Predictions of a model fitted to DFT for known or invented materials (not first-principles results)

According to ML-r2SCAN+U, NiTeO4 (P2/c, monoclinic) has a G of 84 GPa.
At the ML-r2SCAN level, ThH2Te (Pmmn, orthorhombic) shows a direction-averaged phonon thermal conductivity of the isotopically pure crystal at room temperature from the Boltzmann transport equation with r2SCAN of 9.6 W m⁻¹ K⁻¹.
At the ML-r2SCAN level, Y3Co2Al5 (P4/mbm, tetragonal) shows a resistivity ρ at 300 K of 74 micro-ohm cm.
According to ML-HSE06, Cu4Ge3Pt2I12 (P-1, triclinic) has an estimated energy gap of 1.46 eV.
At the ML-r2SCAN+rVV10 with HSE06 band edges level, the v_O defect in H42C25N2O9 (C2/m, monoclinic) (remark: further charges may be stable) shows an ε(0/-1) − Ev of 4.29 eV.
At the ML-HSE06 level, the (010) surface of Y2AlCrO6 (P2_1/c, monoclinic) (from the bulk band edges) shows an E_vac − E_VBM of 6.73 eV.
At the ML-r2SCAN with hybrid band edges level, an a-Hf0.8Ho0.2O1.9 gate dielectric on monolayer WSe2 (remark: a learned potential made the glass; this method failed a lab check; 4f levels left out) shows a CBM of Hf0.8Ho0.2O1.9 relative to WSe2 of 1.80 eV.
According to ML-r2SCAN+rVV10, the K(110)–Ti2N(101) interface (remark: this method failed a lab check) has a W_sep of 0.83 J/m^2.